Within ML-r2SCAN+U, Ba$_{2}$Nd$_{4}$Y$_{2}$CdFe$_{6}$O$_{21}$ (space group C2/m) is found to have a ΔE to next VB (same spin) of 0.029 eV.
Within ML-r²SCAN, MnHfMg$_{4}$ (space group F$\bar{4}$3m) is found to have a total DOS at the Fermi energy calculated with SOC of 0.564 per eV per atom.
AgPO$_{3}$ (silver metaphosphate) (space group C2/m) was studied in ML-r2SCAN+rVV10 and r2SCAN, where its valence-band Fröhlich constant equals 6.8.
Within ML-r2SCAN+U shifted to the HSE06 gap, BaNi$_{3}$(CO$_{3}$)$_{4}$ (space group R32) is found to have an ideal solar cell efficiency for a 0.5 μm thick absorber with direct absorption only of 0.1 %.